crystal	symmetry	theory	electronic polarizability [Å³ per formula unit]
Hg3P4PbF28	I4/m	ML-HSE06	31.9
Na2FeF5	P-1	ML-HSE06	6.47